Estimated by a model fitted to DFT

With ML-predicted r2SCAN+rVV10, we obtain for R-3c LaCuO3(01-12) on Cmcm HfGe2(010) a work of separation per unit area of 7.02 J/m^2.
With ML-predicted r2SCAN+rVV10, we obtain for a film of MoC (11-20) [P-6m2] on Ni (100) [Fm-3m] a work of separation per unit area of 4.42 J/m^2.